Machine-learning estimates, not calculations

| Crystal | Symmetry | Case | Theory | Remark | Result |
|---|---|---|---|---|---|
| wurtzite ZnO | - | scandium substituting for zinc paired with tin in place of one zinc atom | ML-HSE06 | - | equilibrium binding energy at the conduction band's bottom 0.06 eV |
| zinc-blende InP | - | first-neighbour pair formed by a single P vacancy and an interstitial Cu atom | ML-HSE06 | - | neutral binding energy 1.37 eV |
| fluorite CeO2 | - | Al substituting for Ce adjacent to In substituting for Ce | ML-predicted HSE06 | shallow levels aren't counted | thermodynamic charge transition level (+2/+1) from the valence band 0.47 eV |
| BN | F-43m | substitutional Ta on the B site directly beside one Cu atom in an interstitial position | surrogate HSE06 | - | binding energy (positive if they attract) (between neutral defects) 2.22 eV |
| 4H-SiC | - | scandium atom occupying a silicon site paired with tin on the silicon site | surrogate HSE06 | - | binding energy (positive if they attract) (between neutral defects) -0.05 eV |
| wurtzite AlN | P63mc | Sc on Al's site next to Sn on Al's site | ML-predicted HSE06 | shallow levels aren't counted | location of ε(+1/-1) above the valence band edge 4.36 eV |
| zinc-blende GaAs | - | W on Ga's site next to a vacancy of As | ML-predicted HSE06 | - | binding energy (Fermi level at the conduction band's bottom) 1.34 eV |
| TiO2 | I41/amd | +4 state of Mo on interstitial sites, anatase | ML-estimated HSE06 | - | kinetic barrier to long-range diffusion 1.82 eV |
| cubic diamond (C) | - | As substituting for C next to F replacing a C atom | ML-predicted HSE06 | - | association energy for As_C(0) + F_C(-2) → As_C–F_C(-2) 5.88 eV |
| cubic CaF2 | - | single Cr interstitial with a single S atom replacing F as its nearest neighbour | ML-predicted HSE06 | shallow levels aren't counted | ε(+3/+2) above the valence band maximum 2.61 eV |
| θ-Al2O3 | - | In on Al's site next to La on Al's site | ML-HSE06 | shallow levels aren't counted | +1/0 transition level relative to the CBM (downward) 5.93 eV |
| gallium nitride | - | complex formed by substitutional Zr on the Ga site and a vanadium interstitial | ML-predicted HSE06 | shallow levels aren't counted | (+2/+1) level relative to the valence band maximum 2.3 eV |
| beta-Ga2O3 | C2/m | N on the O sublattice as a nearest neighbour of the C interstitial | surrogate HSE06 | shallow levels aren't counted | (+1/0) level measured from the valence band maximum 3.46 eV |
| TiN | - | Mn_N–V_N pair, rock-salt | estimated r2SCAN | - | hopping barrier for long-range diffusion 4.24 eV |
| 2H-MoS2 | - | Be at a Mo site next to substitutional Si on the Mo sublattice | ML-estimated HSE06 | - | binding energy (positive if they attract) (Fermi level at the valence band's top) 0.84 eV |
| monoclinic ZrO2 | P21/c | complex of Ga on the O site and Mg replacing a Zr atom | ML-HSE06 | shallow levels aren't counted | transition level above valence band (-3/-4) 4.72 eV |